Estimates from a network trained on simulations for possibly hypothetical materials (not simulated directly).

ML-r²SCAN run on non-crystalline Si0.36La0.23Y0.21Al0.2Ox (remark: a learned potential made the glass) finished: predicted Eg including tail states = 4.49 eV
ML-HSE run on non-crystalline Se0.45Te0.33Si0.15Sb0.07 (remark: a learned potential made the glass) finished: predicted band gap excluding tail states = 1.82 eV
ML-HSE run on non-crystalline Si0.73Mg0.16Al0.11Ox (remark: a learned potential made the glass) finished: predicted Eg including tail states = 5.71 eV
ML-r2SCAN+D3 run on non-crystalline Se0.68Si0.28Ge0.04 (remark: a learned potential made the glass) finished: predicted band gap excluding tail states = 2.23 eV